Calculated results with some random noise added

approximate DFT-HSE06 gives Sn at the Hf position next to Lu at the Hf position in monoclinic HfO<sub>2</sub> (P2<sub>1</sub>/c) a binding energy of the complex (Lu<sub>Hf</sub><sup>•</sup> + Sn<sub>Hf</sub><sup>×</sup> → (Lu<sub>Hf</sub>–Sn<sub>Hf</sub>)<sup>•</sup>, positive means attraction) of 0.66 eV.

approximate DFT-HSE06 gives Ge at the In position next to C at the O position in c-In<sub>2</sub>O<sub>3</sub> (remark: the host may rearrange around C_O–Ge_In(+7); C_O–Ge_In(+7) may not be converged; the host may rearrange around C_O–Ge_In(+5); C_O–Ge_In(+5) may not be converged) a (+7/+5) level relative to the valence band maximum of 1.07 eV.